Estimates from a network trained on simulations for real and hypothetical materials (not calculations).

When the (10-1) monoclinic WMgCd₂O₆ surface (P2₁/c) (from the bulk band edges) is calculated with ML-DFT (r2SCAN), the ionization potential is 7.23 eV. When the (201) orthorhombic Ba₄GeTe₂ surface (Pbam) (from the bulk band edges) is calculated with ML-r²SCAN+rVV10, the ionization potential is 2.63 eV. We ran ML-hybrid DFT (HSE06) on the (121) surface of Cs2Cu(NO3)4 (P-1) (from the bulk band edges) and found that its ionization potential is 7.93 eV. We ran ML-r²SCAN+rVV10 on the (11-20) hexagonal In₂S₃ surface (P6₁) (from the bulk band edges) and found that its ionization potential is 6.51 eV. When the (10-14) rhombohedral Sc₂Sr₃O₆ surface (R-3c) (from the bulk band edges) is calculated with ML-r²SCAN+rVV10, the ionization potential is 3.93 eV. We ran ML-hybrid DFT (HSE06) on the (001) orthorhombic Zn₃B₂O₆ surface (Pnnm) (from the bulk band edges) and found that its ionization potential is 7.10 eV. When the (1-11) surface of K5Mg5H30Ir3Rh2 (P-1) (from the bulk band edges) is calculated with ML-hybrid DFT (HSE06), the ionization potential is 5.50 eV. We ran ML-hybrid DFT (HSE06) on the (100) orthorhombic HfZnCa₂S₅ surface (Cmc2₁) (from the bulk band edges) and found that its ionization potential is 5.90 eV. We ran ML-r²SCAN+U on the (021) orthorhombic AlCsO₂ surface (Cmce) (from the bulk band edges) and found that its ionization potential is 4.71 eV. When the (001) surface of Ag2GeO3 (P212121) (from the bulk band edges) is calculated with ML-hybrid DFT (HSE06), the ionization potential is 6.64 eV. When the (100) tetragonal AgBS₂O₈ surface (P4/ncc) (from the bulk band edges) is calculated with ML-r²SCAN+U, the ionization potential is 8.68 eV. When the (001) tetragonal VTiSr₂O₆ surface (I4/mmm) (from the bulk band edges) is calculated with ML-hybrid DFT (HSE06), the ionization potential is 4.62 eV.